At the ML-r²SCAN level, Zn2ScGe (space group I4_1/acd, No. 142) shows a predicted energy band gap of 0.00 eV.

At the ML-r²SCAN level, TiSr2S8O28 (space group P2_1/c, No. 14) shows a predicted energy band gap of 2.46 eV.